Approximate values: calculated results with some random noise added.

Approximate r²SCAN upper-bound estimate of the three-dimensional migration energy barrier for palladium diffusing interstitially in β-gallium(III) oxide (net charge 0): 2.37 eV.
Note that the approximate HSE06 E_bind for neutral pair from neutral constituents (positive if bound) for oxygen at an interstitial site next to a silicon antisite on the carbon site in 4H-silicon carbide is about 0.56 eV.
Based on approximate r2SCAN (Ansatz, unrelaxed), the change in electron Schottky barrier height for S for Si in plane 1 (site 1, with 3 Ti, 2 Ge and 1 Si as neighbours) at a contact of amorphous Ti0.50(Si,Ge)0.50 on Si0.5Ge0.5, sample 2 is estimated at -0.01 eV.
If you need the ΔE_v (Si₀.₅Ge₀.₅ relative to Ge) for the heterojunction formed by Si₀.₅Ge₀.₅ on (001)-oriented Ge (remark: the alloy is an ordered stand-in), approximate HSE06 gives -0.19 eV.
What does approximate HSE06 give for the metastable E_c − ε(-/0) of P on Si's site next to a vacancy of Si in ZrSiO4 (I41/amd) (remark: P_Si–v_Si can rearrange into a lower defect)? 3.7 eV.
In the approximate r²SCAN description of Fe on Ti's site next to a vacancy of O in tetragonal SrTiO3 (I4/mcm) (remark: sensitive to the host's soft mode; the perfect host can distort, which the reference lacks), the ε(0/+) − E_v is about 2.1 eV.
